- Ba<sub>2</sub>Cu(HSeO<sub>3</sub>)<sub>2</sub>(SeO<sub>3</sub>)<sub>2</sub> [P-1]: ML-r²SCAN and HSE06 α<sub>el</sub> 31 Å³ per formula unit
- CaAgScSe3 [Cmcm]: ML-DFT-r2SCAN α<sub>el</sub> 23 Å³ per formula unit
- RbIO<sub>2</sub>F<sub>2</sub> [Pca2<sub>1</sub>]: ML-DFT-r2SCAN α<sub>el</sub> 9 Å³ per formula unit
- Sr<sub>2</sub>ZrSbO<sub>6</sub> [P2<sub>1</sub>/c]: ML-r²SCAN+U and HSE06 α<sub>el</sub> 18 Å³ per formula unit
- Sr<sub>7</sub>Ce<sub>2</sub>Bi<sub>2</sub>MoO<sub>18</sub> [P2<sub>1</sub>/c]: ML-DFT-HSE06 α<sub>el</sub> 56 Å³ per formula unit
- Ce<sub>3</sub>Hf<sub>2</sub>ThZr<sub>6</sub>N<sub>16</sub> [P1]: ML-DFT-HSE06 α<sub>el</sub> 57 Å³ per formula unit
- MgF<sub>2</sub> [C2]: ML-PBEsol+U α<sub>el</sub> 2.5 Å³ per formula unit
- C24H26N4S2 [P-1]: ML-DFT-HSE06 α<sub>el</sub> 27 Å³ per formula unit
- CsY3NiPAuO10 [P21/c]: ML-DFT-HSE06 α<sub>el</sub> 27 Å³ per formula unit
- Ra2NbN3 [C2/c]: ML-DFT-HSE06 α<sub>el</sub> 19 Å³ per formula unit
- NiSb<sub>2</sub>Se<sub>2</sub>O<sub>4</sub>F<sub>12</sub> [P-1]: ML-r²SCAN+U+rVV10 and HSE06 α<sub>el</sub> 22 Å³ per formula unit
- Hg<sub>2</sub>PbO<sub>4</sub> [Fddd]: ML-DFT-r2SCAN α<sub>el</sub> 17 Å³ per formula unit
- CaSrTe2 [R-3m]: ML-r²SCAN and r²SCAN+rVV10 α<sub>el</sub> 20 Å³ per formula unit
- K<sub>2</sub>B<sub>2</sub>O<sub>4</sub> [P2<sub>1</sub>/c]: ML-DFT-HSE06 α<sub>el</sub> 4.0 Å³ per formula unit
- Ga<sub>2</sub>OSe<sub>2</sub> [I4<sub>1</sub>md]: ML-r²SCAN and r²SCAN+rVV10 α<sub>el</sub> 15 Å³ per formula unit
- Ra<sub>3</sub>ZrSn<sub>2</sub>O<sub>9</sub> [P-3m1]: ML-DFT-HSE06 α<sub>el</sub> 28 Å³ per formula unit